Predictions of a model fitted to DFT for real and hypothetical materials:

| Crystal | Space group | Case | Theory | Remark | Result |
|---|---|---|---|---|---|
| Y4PtAl | F-43m, #216 | - | ML-DFT-r2SCAN | - | predicted VBM–CBM gap 0.0 eV |
| La4Y2C3N6 | Cm, #8 | (001) surface plane | ML-DFT-r2SCAN | - | vacuum work function 2.5 eV |
| ordered Zr1.5Ti0.5Cu | P4/mmm, #123 | (221) surface plane | ML-RPBE | - | RPBE ΔE_ads(*O) -3.1 eV |
| CoGa3 contact to AlGaSb2(001) | - | - | ML-r²SCAN with HSE06 band edges | this method failed a lab check | Schottky barrier Φn 0.5 eV |
| Mg5NbZnPd3Au2 | R3m, #160 | - | ML-DFT-r2SCAN | - | plasma frequency 4.4 eV |
| Ni3PtO2(BO3)2 | C2/m | - | ML-r²SCAN+U | - | formation energy from the elements -1.6 eV atom⁻¹ |
| film of crystalline WN on a-HfSiO4 | - | - | ML-DFT-r2SCAN | a learned potential made the glass; this method failed a lab check | WF_eff 4.5 eV |
| Ge3Rh | P-4m2, #115 | V_Ge migration, path: the easiest | ML-HSE06 on a learned potential's paths | - | E_mig 0.3 eV |
| Pmn21 Cu2ZnSiS4(010) on P63mc ZnO(10-10) | - | - | ML-r²SCAN+rVV10 with HSE06 band edges | - | Ev(Cu2ZnSiS4) - Ev(ZnO) 1.3 eV |
| Sr4InGa4Cu4Se3 | F-43m, #216 | - | ML-DFT-r2SCAN | - | predicted VBM–CBM gap 0.0 eV |
| Zr9AgPt3Rh2 | P4/mmm, #123 | - | ML-DFT-HSE06 | - | predicted VBM–CBM gap 0.0 eV |
| Sr2TiO4 | P21/c | Sr migration by the vacancy mechanism, charge: 2, path: the easiest | ML-HSE06 on a learned potential's paths | - | E_mig 1.6 eV |